Machine-learning estimates, not calculations

Fm-3m LuS(100) on a R32 Ni3S2(10-11) substrate | ML-estimated r²SCAN+rVV10 | W_sep 1.8 J/m2
interface between CuPd(110) and O-terminated PdCoO2(0001) | ML-estimated r²SCAN+rVV10 (remark: this method has passed no lab check, and failed one on pairs that react) | W_sep 2.9 J/m2
Pmmn CuTe(001) on Pm-3m CoGa(110) | ML-estimated r²SCAN+rVV10 | W_sep 1.1 J/m2
In(101) on Mo-ended Mo3Si(110) (A15 structure) | ML-estimated r²SCAN+rVV10 (remark: this method has passed no lab check, and failed one on pairs that react) | W_sep 3 J/m2